Surrogate-model predictions

the scheelite-structured CaWO4(001)/Sb(0001) interface was studied in ML-predicted r2SCAN+rVV10 (remark: this method failed a lab check: a work of adhesion's change between two substrates), where its W_sep equals 0.27 J m⁻².
Within ML-predicted r2SCAN+rVV10, Co2FeAl(100) (Fm-3m)/ZnP2(001) (P4_32_12) (remark: this method failed a lab check: work of separation) is found to have a W_sep of 2.51 J m⁻².
Within ML-predicted r2SCAN+rVV10, NbAs(001) (I4_1md)/RuIn3(101) (P4_2/mnm) (remark: this method failed a lab check: work of separation) is found to have a W_sep of 3.27 J m⁻².
LaTe(100) (Fm-3m)/YSi(111) (Cmcm) was studied in ML-predicted r2SCAN+rVV10, where its W_sep equals 1.32 J m⁻².
Within ML-predicted r2SCAN+rVV10, ScS(100) (Fm-3m)/InAs(110) (F-43m) (remark: this method failed a lab check: work of separation) is found to have a W_sep of 0.74 J m⁻².
Within ML-predicted r2SCAN+rVV10, PrMg2(100) (Fd-3m)/PdSi(101) (Pnma) is found to have a W_sep of 2.74 J m⁻².
Within ML-predicted r2SCAN+rVV10, WB(001) (I4_1/amd)/K2HgO2(001) (I4/mmm) (remark: this method failed a lab check: work of separation) is found to have a W_sep of 0.54 J m⁻².
Within ML-predicted r2SCAN+rVV10, I41/amd Zr9S2(101) on I4/mmm NbGa3(112) is found to have a W_sep of 3.13 J m⁻².